Q: What does ML-HSE06 with spin–orbit coupling give for Hg0.625Cd0.375Se0.125Te0.875/Hg0.375Cd0.625Se0.5625Te0.4375 on CdTe(110) (remark: this method failed a lab check)?
A: The E_c(Hg₀.₃₇₅Cd₀.₆₂₅Se₀.₅₆₂₅Te₀.₄₃₇₅) - E_c(Hg₀.₆₂₅Cd₀.₃₇₅Se₀.₁₂₅Te₀.₈₇₅) is -0.1 eV.

Q: What does ML-HSE06 with spin–orbit coupling give for the Si₀.₁₈₇₅Ge₀.₈₁₂₅/In₀.₄₃₇₅Al₀.₁₂₅Ga₀.₄₃₇₅P heterojunction, pseudomorphic on Si₀.₉₀₆₂₅Sn₀.₀₉₃₇₅(001) (remark: this method failed a lab check)?
A: The E_c(In₀.₄₃₇₅Al₀.₁₂₅Ga₀.₄₃₇₅P) - E_c(Si₀.₁₈₇₅Ge₀.₈₁₂₅) is 0.2 eV.

Task: estimate the ML-HSE06 with spin–orbit coupling result for the GaP₀.₂₅Sb₀.₇₅/AlSb heterojunction, pseudomorphic on GaSb(110) (remark: this method failed a lab check).
Answer: E_c(AlSb) - E_c(GaP₀.₂₅Sb₀.₇₅) 0.8 eV

Q: What does ML-HSE06 with spin–orbit coupling give for the In₀.₇₅Al₀.₂₅P/Al₀.₆₂₅Ga₀.₃₇₅As heterojunction, pseudomorphic on GaAs(001) (remark: this method failed a lab check)?
A: The E_c(Al₀.₆₂₅Ga₀.₃₇₅As) - E_c(In₀.₇₅Al₀.₂₅P) is 0.1 eV.

Task: estimate the ML-HSE06 with spin–orbit coupling result for In0.0625Al0.9375N/Al0.4375Ga0.5625N on ZnO(0001) (remark: this method failed a lab check).
Answer: E_c(Al₀.₄₃₇₅Ga₀.₅₆₂₅N) - E_c(In₀.₀₆₂₅Al₀.₉₃₇₅N) -0.5 eV

Task: estimate the ML-HSE06 with spin–orbit coupling result for the Si₀.₀₉₃₇₅Ge₀.₉₀₆₂₅/Si₀.₈₁₂₅Ge₀.₁₈₇₅ heterojunction, pseudomorphic on Si₀.₆₈₇₅Ge₀.₃₁₂₅(001) (remark: this method failed a lab check).
Answer: E_c(Si₀.₈₁₂₅Ge₀.₁₈₇₅) - E_c(Si₀.₀₉₃₇₅Ge₀.₉₀₆₂₅) -0.4 eV

Task: estimate the ML-HSE06 with spin–orbit coupling result for In0.3125Al0.625Ga0.0625As/Al0.875Ga0.125As on GaAs(001) (remark: this method failed a lab check).
Answer: E_c(Al₀.₈₇₅Ga₀.₁₂₅As) - E_c(In₀.₃₁₂₅Al₀.₆₂₅Ga₀.₀₆₂₅As) -0.1 eV

Q: What does ML-HSE06 with spin–orbit coupling give for In0.25Al0.4375Ga0.3125Sb/In0.5Ga0.5As0.4375Sb0.5625 on InP(001) (remark: this method failed a lab check)?
A: The E_c(In₀.₅Ga₀.₅As₀.₄₃₇₅Sb₀.₅₆₂₅) - E_c(In₀.₂₅Al₀.₄₃₇₅Ga₀.₃₁₂₅Sb) is -0.6 eV.

Task: estimate the ML-HSE06 with spin–orbit coupling result for In0.25Ga0.75P/Al0.9375Ga0.0625As0.375P0.625 on In0.5Ga0.5P(001) (remark: this method failed a lab check).
Answer: E_c(Al₀.₉₃₇₅Ga₀.₀₆₂₅As₀.₃₇₅P₀.₆₂₅) - E_c(In₀.₂₅Ga₀.₇₅P) -0.4 eV

Task: estimate the ML-HSE06 with spin–orbit coupling result for the Si₀.₅₉₃₇₅Ge₀.₄₀₆₂₅/Hg₀.₃₁₂₅Zn₀.₆₈₇₅Se heterojunction, pseudomorphic on GaAs(001) (remark: this method failed a lab check).
Answer: E_c(Hg₀.₃₁₂₅Zn₀.₆₈₇₅Se) - E_c(Si₀.₅₉₃₇₅Ge₀.₄₀₆₂₅) -0.2 eV

Task: estimate the ML-HSE06 with spin–orbit coupling result for the Ge/Si₀.₃₄₃₇₅Ge₀.₆₂₅Sn₀.₀₃₁₂₅ heterojunction, pseudomorphic on Si₀.₂₅Ge₀.₇₅(110) (remark: this method failed a lab check).
Answer: E_c(Si₀.₃₄₃₇₅Ge₀.₆₂₅Sn₀.₀₃₁₂₅) - E_c(Ge) 0.0 eV

Q: What does ML-HSE06 with spin–orbit coupling give for the Al₀.₁₈₇₅Ga₀.₈₁₂₅N/In₀.₀₆₂₅Ga₀.₉₃₇₅N heterojunction, pseudomorphic on AlN(0001) (remark: this method failed a lab check)?
A: The E_c(In₀.₀₆₂₅Ga₀.₉₃₇₅N) - E_c(Al₀.₁₈₇₅Ga₀.₈₁₂₅N) is -0.4 eV.

Q: What does ML-HSE06 with spin–orbit coupling give for the In₀.₀₆₂₅Al₀.₉₃₇₅As₀.₆₈₇₅P₀.₃₁₂₅/In₀.₅₆₂₅Al₀.₄₃₇₅As heterojunction, pseudomorphic on InP(001) (remark: this method failed a lab check)?
A: The E_c(In₀.₅₆₂₅Al₀.₄₃₇₅As) - E_c(In₀.₀₆₂₅Al₀.₉₃₇₅As₀.₆₈₇₅P₀.₃₁₂₅) is -0.1 eV.

Q: What does ML-HSE06 with spin–orbit coupling give for the InAs/In₀.₆₈₇₅Ga₀.₃₁₂₅As₀.₇₅Sb₀.₂₅ heterojunction, pseudomorphic on In₀.₈₇₅Al₀.₁₂₅As(001) (remark: this method failed a lab check)?
A: The E_c(In₀.₆₈₇₅Ga₀.₃₁₂₅As₀.₇₅Sb₀.₂₅) - E_c(InAs) is 0.1 eV.

Q: What does ML-HSE06 with spin–orbit coupling give for the AlAs₀.₀₆₂₅P₀.₉₃₇₅/GaP heterojunction, pseudomorphic on GaAs(001) (remark: this method failed a lab check)?
A: The E_c(GaP) - E_c(AlAs₀.₀₆₂₅P₀.₉₃₇₅) is 0.3 eV.

Q: What does ML-HSE06 with spin–orbit coupling give for the Hg₀.₂₅Zn₀.₇₅S₀.₁₈₇₅Se₀.₈₁₂₅/In₀.₂₅Al₀.₇₅As₀.₃₇₅P₀.₆₂₅ heterojunction, pseudomorphic on GaAs(001) (remark: this method failed a lab check)?
A: The E_c(In₀.₂₅Al₀.₇₅As₀.₃₇₅P₀.₆₂₅) - E_c(Hg₀.₂₅Zn₀.₇₅S₀.₁₈₇₅Se₀.₈₁₂₅) is 0.6 eV.